Properties predicted by machine learning for possibly hypothetical materials (not first-principles results)

Calculations on the (0001) surface of Bi₂CaS₄ (space group R-3m, no. 166) with ML-r²SCAN+rVV10 yield an E_vac − E_VBM of 6.66 eV.
With ML-r²SCAN+rVV10, we obtain for the (103) surface of DySeF (space group P4/nmm, no. 129) (remark: 4f levels left out) an E_vac − E_VBM of 5.45 eV.
With ML-r²SCAN+rVV10, we obtain for the (011) surface of In₂TeO₅ (space group Pmmn, no. 59) an E_vac − E_VBM of 6.35 eV.
Calculations on the (10-14) surface of Mg₄Ga₅In₃S₁₆ (space group R-3m, no. 166) with ML-r²SCAN+rVV10 yield an E_vac − E_VBM of 5.98 eV.
Calculations on the (311) surface of AlTiNbO6 (space group Aem2) with ML-DFT (r2SCAN) yield an E_vac − E_VBM of 7.57 eV.
Calculations on the (010) surface of Ca₂TaTiAsO₈ (space group Pmc2₁, no. 26) with ML-DFT (r2SCAN) yield an E_vac − E_VBM of 6.42 eV.
Calculations on the (100) surface of GaSbS (space group C2/m) with ML-r²SCAN+rVV10 yield an E_vac − E_VBM of 5.21 eV.
Calculations on the (001) surface of K₂Cu₂Ge₃Pd₅S₁₉ (space group C2/m, no. 12) with ML-r²SCAN+rVV10 yield an E_vac − E_VBM of 4.57 eV.
Calculations on the (001) surface of NdBi2O4I (space group P4/mmm) with ML-DFT (r2SCAN) (remark: 4f levels left out) yield an E_vac − E_VBM of 6.78 eV.
Calculations on the (10-1) surface of SrBi₂O₄ (space group C2/c, no. 15) with ML-r²SCAN+rVV10 yield an E_vac − E_VBM of 5.10 eV.
Calculations on the (010) surface of TbYCBr₂ (space group C2, no. 5) with ML-r²SCAN+D4 (remark: 4f levels left out) yield an E_vac − E_VBM of 4.49 eV.
With ML-r²SCAN+rVV10, we obtain for the (114) surface of Li₃InS₂Cl₂ (space group P-4m2, no. 115) an E_vac − E_VBM of 6.33 eV.